Estimated by a model fitted to DFT

ML-r2SCAN+rVV10 predicts that TmIn3(110) covered by FeCo(110) has a work per unit area to separate the interface into two free surfaces of 2.6 J/m2.
ML-r2SCAN+rVV10 predicts that Pm-3m NbRh3(110) on Cmcm Nb2B3(010) has a work per unit area to separate the interface into two free surfaces of 5 J/m2.